# Learned estimates of DFT results for known or invented materials (not calculations)

ML-r²SCAN+U and HSE06 run on Fe9Ga7O24 (No. 1) finished: ε_∞ = 4.6
ML-DFT (r2SCAN) run on amorphous Ta30Si26Al24Hf20 oxide (remark: a learned potential made the glass) finished: static relative permittivity = 10
ML-r²SCAN with HSE06's shift run on a-Sn23.7Ta6.8Al2O67.5 (remark: a learned potential made the glass; this method failed a lab check) finished: predicted Tauc gap = 3.2 eV
ML-r²SCAN+rVV10 with HSE06 band edges run on I41/a BaMoO4(101) on P4/nmm AgLaOS(001) finished: valence band offset ΔE_v (positive if lower in AgLaOS) = -3.0 eV
ML-r²SCAN with HSE06's shift run on a-GaSbTeSe (atomic ratio Ga:Sb:Te:Se = 8:20:33:39) (remark: a learned potential made the glass; this method failed a lab check) finished: predicted Tauc gap = 0.8 eV
ML-r²SCAN with HSE06 band edges run on CoZn13 on a GaN(10-10) substrate (remark: this method failed a lab check) finished: electron injection barrier = 1.3 eV
ML-DFT (r2SCAN) run on Sm2Cu2Tl (No. 127) finished: elastic shear modulus = 28 GPa
ML-DFT (r2SCAN) run on HgCr2O7 (No. 145) finished: hole effective mass m_h* = 5 m_0
ML-r²SCAN with HSE06's shift run on amorphous Ta62Pb24Ti14 oxide (remark: a learned potential made the glass; this method failed a lab check) finished: predicted Tauc gap = 4.2 eV
ML-r²SCAN with HSE06's shift run on a-Pb17.1Ta15.7Ti3.6O63.6 (remark: a learned potential made the glass; this method failed a lab check) finished: predicted Tauc gap = 3.9 eV
ML-r²SCAN+rVV10 run on PuHBr2 (No. 194) finished: hole effective mass m_h* = 24 m_0
ML-DFT (r2SCAN) run on Zr3GaB (No. 221) finished: predicted bandgap energy = 0.0 eV
ML-DD-RSH-CAM run on Cu4SnP10 (No. 160), V(P) (remark: further charges may be stable) finished: (0/1-) charge transition level above the VBM = 1.0 eV
ML-HSE06 + SOC run on InAs0.625P0.375/AlAs0.6875P0.3125 interface (substrate: GaAs(001)) (remark: this method failed a lab check) finished: valence band offset ΔE_v (positive if lower in AlAs0.6875P0.3125) = 0.8 eV
ML-hybrid DFT (HSE06) run on a-Si–Sc–Al–O–N (24.7 at.% Si, 11.4 at.% Sc, 3.1 at.% Al, 40.1 at.% O and 20.7 at.% N) (remark: a learned potential made the glass) finished: predicted E_g (with band tails) = 4.2 eV
ML-r²SCAN+rVV10 run on Mn16H17Br5O2 (No. 9) finished: predicted bandgap energy = 1.4 eV